| Formula | Space group | Case | Method | IP [eV] |
|---|---|---|---|---|
| Ca₅CdWO₆F₆ (001) surface | P1 | from the bulk band edges | ML-HSE06 | 7.30 |
| ordered Ga₀.₅In₀.₅Sb (102) surface | I-42d | from the bulk band edges | ML-r2SCAN+rVV10 | 4.64 |
| Pb₄SiS₆ (010) surface | Cc | from the bulk band edges | ML-r2SCAN+rVV10 | 5.63 |
| LiBTeO₅ (111) surface | P2₁/c | from the bulk band edges | ML-HSE06 | 8.70 |